Formula; Space group; Theory; ion-clamped dielectric constant
ZnGeS2; P63mc; ML-r2SCANh; 6.92